Machine-learning estimates, not calculations

Formula & System & Theory & Remark & Result \\
\hline
polar orthorhombic HfO2 & nearest-neighbour configuration of the Cd_Hf substitutional defect and the Sn-on-Hf substitution & ML-estimated HSE06 & shallow levels aren't counted & CBM-referenced depth of ε(0/-1) 4.94 eV \\
3C-SiC & first-neighbour pair formed by Li at an interstitial site and one F atom in an interstitial position & estimated HSE06 & - & association energy for F_i(-1) + Li_i(+1) → F_i–Li_i(0) 0.94 eV \\